Learned estimates of DFT results for possibly hypothetical materials (not first-principles results):

Sc$_2$Ag$_2$GeS$_6$ (#9) was studied in ML-DFT (r2SCAN), where its electronic permittivity equals 7.04.